Surrogate-model predictions

compound & theory & remark & result \\
\hline
InTe(100) [Fm-3m] deposited on ZnGa2Te4(100) [I-4] & ML-r²SCAN+rVV10 & this method failed a lab check: work of separation & ideal work of separation (W_sep) 0.39 J m⁻² \\
Zr(10-11) [P6_3/mmc] deposited on MoSi2(101) [I4/mmm] & ML-r²SCAN+rVV10 & - & ideal work of separation (W_sep) 4.3 J m⁻² \\
Fm-3m LuS(100) on Fd-3m YNi2(100) & ML-r²SCAN+rVV10 & - & ideal work of separation (W_sep) 1.94 J m⁻² \\
NbGa3(001) [I4/mmm] deposited on TiAl(110) [P4/mmm] & ML-r²SCAN+rVV10 & - & ideal work of separation (W_sep) 3.05 J m⁻² \\
Pnma SnSe(100) on I4/mmm Cs2HgO2(101) & ML-r²SCAN+rVV10 & - & ideal work of separation (W_sep) 0.23 J m⁻² \\
F-43m BN(110) on Fm-3m PbTe(110) & ML-r²SCAN+rVV10 & - & ideal work of separation (W_sep) 0.45 J m⁻² \\
Ag(001) on SrMoO4(112) (scheelite structure) & ML-r²SCAN+rVV10 & this method failed a lab check: a work of adhesion's change between two substrates & separation work 0.62 J m⁻² \\
LiPd(0001) [P-6m2] deposited on SrCO3(100) [Pnma] & ML-r²SCAN+rVV10 & this method failed a lab check: work of separation & ideal work of separation (W_sep) 0.92 J m⁻² \\
I-43d Y2C3(100) on I-4 Cu2ZnSnSe4(001) & ML-r²SCAN+rVV10 & this method failed a lab check: work of separation & ideal work of separation (W_sep) 2.61 J m⁻² \\
LiRhO2(10-14) [R-3m] deposited on FeSe2(101) [Pnnm] & ML-r²SCAN+rVV10 & - & ideal work of separation (W_sep) 1.37 J m⁻² \\
P63/m Ba4Ta2O9(0001) on R-3m B6P(0001) & ML-r²SCAN+rVV10 & - & ideal work of separation (W_sep) 0.5 J m⁻² \\
Ti2AlN(0001) [P6_3/mmc] deposited on Sn(100) [I4_1/amd] & ML-r²SCAN+rVV10 & - & ideal work of separation (W_sep) 3.3 J m⁻² \\
RhSi(001) (FeSi structure)/Tl(0001) interface & ML-r²SCAN+rVV10 & this method has passed no lab check, and failed one on pairs that react & separation work 1.47 J m⁻² \\
Nb3Te4(10-10) [P6_3/m] deposited on Pd4S(100) [P-42_1c] & ML-r²SCAN+rVV10 & - & ideal work of separation (W_sep) 2.2 J m⁻² \\
R-3m Ti5Al2C3(0001) on Fd-3m LaRh2(100) & ML-r²SCAN+rVV10 & - & ideal work of separation (W_sep) 3.98 J m⁻² \\
TiIr3(100) [Pm-3m] deposited on NdCd(111) [Pm-3m] & ML-r²SCAN+rVV10 & - & ideal work of separation (W_sep) 4.05 J m⁻² \\
P63/mmc Tb(10-10) on P-6m2 MoC(11-20) & ML-r²SCAN+rVV10 & - & ideal work of separation (W_sep) 3.81 J m⁻² \\
BaAgSb(10-10) [P6_3/mmc] deposited on CaS(100) [Fm-3m] & ML-r²SCAN+rVV10 & - & ideal work of separation (W_sep) 0.46 J m⁻² \\
ScPd3(110) [Pm-3m] deposited on ZnGa2O4(100) [Fd-3m] & ML-r²SCAN+rVV10 & this method failed a lab check: work of separation & ideal work of separation (W_sep) 2.96 J m⁻² \\
P63/mmc PtSn(10-10) on F-43m AlAs(110) & ML-r²SCAN+rVV10 & this method failed a lab check: work of separation & ideal work of separation (W_sep) 1.64 J m⁻² \\
Co2MnGa(100) [Fm-3m] deposited on Au(111) [Fm-3m] & ML-r²SCAN+rVV10 & - & ideal work of separation (W_sep) 3.28 J m⁻² \\
ZrH2(101) [I4/mmm] deposited on Ti5Al2C3(0001) [R-3m] & ML-r²SCAN+rVV10 & - & ideal work of separation (W_sep) 3.03 J m⁻² \\
P4/mmm TaRu(101) on P4/nmm LaOCl(001) & ML-r²SCAN+rVV10 & this method failed a lab check: work of separation & ideal work of separation (W_sep) 0.63 J m⁻² \\
CuCrO2(1-102) [R-3m] deposited on NdOCl(001) [P4/nmm] & ML-r²SCAN+rVV10 & - & ideal work of separation (W_sep) 0.52 J m⁻² \\
Pb(001) on YVO4(100) (zircon structure) & ML-r²SCAN+rVV10 & this method failed a lab check: a work of adhesion's change between two substrates & separation work 0.39 J m⁻² \\
BaTiO3(210) [P4mm] deposited on GaSe(0001) [P6_3/mmc] & ML-r²SCAN+rVV10 & - & ideal work of separation (W_sep) 0.32 J m⁻² \\
Nb2Se(001) [C2/m] deposited on CaF2(111) [Fm-3m] & ML-r²SCAN+rVV10 & this method failed a lab check: work of separation & ideal work of separation (W_sep) 0.57 J m⁻² \\
TiNiSn(110) [F-43m] deposited on Si2CN4(100) [Aea2] & ML-r²SCAN+rVV10 & - & ideal work of separation (W_sep) 1.69 J m⁻² \\
TiN(100) [Fm-3m] deposited on SrHCl(001) [P4/nmm] & ML-r²SCAN+rVV10 & this method failed a lab check: work of separation & ideal work of separation (W_sep) 0.45 J m⁻² \\
Co2Si(101) [Pnma] deposited on HfGeO4(103) [I4_1/a] & ML-r²SCAN+rVV10 & this method failed a lab check: work of separation & ideal work of separation (W_sep) 2.19 J m⁻² \\
LaInO3(110) [Pnma] deposited on BaMg2P2(0001) [P-3m1] & ML-r²SCAN+rVV10 & - & ideal work of separation (W_sep) 1.44 J m⁻² \\
R-3m PtCoO2(01-12) on P4/mmm TaRu(101) & ML-r²SCAN+rVV10 & - & ideal work of separation (W_sep) 3.74 J m⁻² \\